ML estimates for materials that may not exist

Ru<sub>3</sub>GeH(221) slab (space group Pm-3m, cubic) by ML-r²SCAN => work function 4.7 eV
ordered InAs<sub>0.8</sub>P<sub>0.2</sub>(121) slab (space group I4/m, tetragonal) by ML-r²SCAN+rVV10 => work function 4.7 eV
Fe<sub>3</sub>Pd<sub>4</sub>(10-10) slab (space group P6<sub>3</sub>/m, hexagonal) by ML-r²SCAN => work function 4.5 eV
Mg<sub>5</sub>Zn<sub>12</sub>Pd<sub>15</sub>(101) slab (space group I4/mcm, tetragonal) by ML-r²SCAN => work function 4.3 eV